Machine-learning estimates, not calculations

1. TaS₂(0001) grown on hexagonal C(0001): estimated r2SCAN+rVV10 separation work 0.4 J m-2
2. Ce(001)/TiSi-terminated Ti₅Si₃(0001) interface: estimated r2SCAN+rVV10 (remark: this method has passed no lab check, and failed one on pairs that react) ideal work of separation (W_sep) 2.7 J m-2
3. Cmcm NiB(010) on R-3m RbLaS2(10-14): estimated r2SCAN+rVV10 (remark: this method failed a lab check: work of separation) separation work 0.8 J m-2
4. Mo₃B₂(110) grown on ZrB₁₂(110): estimated r2SCAN+rVV10 separation work 5.1 J m-2
5. BaI₂(100) grown on KLaO₂(101̄4): estimated r2SCAN+rVV10 separation work 0.3 J m-2
6. NiSb(0001) grown on PdGe(111): estimated r2SCAN+rVV10 separation work 3 J m-2
7. V(110)/MgF₂(100) interface: estimated r2SCAN+rVV10 (remark: this method failed a lab check: a work of adhesion's change between two substrates) ideal work of separation (W_sep) 0.8 J m-2
8. Ba₃SnO(110) grown on AlGaN₂(100) [wurtzite (11-20)]: estimated r2SCAN+rVV10 (remark: this method failed a lab check: work of separation) separation work 1.1 J m-2
9. P63/mmc Zn(0001) on Pnma PbCl2(001): estimated r2SCAN+rVV10 (remark: this method failed a lab check: work of separation) separation work 0.4 J m-2
10. InGaN₂(110) [wurtzite (10-10)] grown on BaSiO₃(001): estimated r2SCAN+rVV10 separation work 1.4 J m-2
11. P63/mmc WS2(0001) on I41/a CaWO4(101): estimated r2SCAN+rVV10 separation work 0.3 J m-2
12. LaRh(010) grown on Cr₂AlC(0001): estimated r2SCAN+rVV10 separation work 2.8 J m-2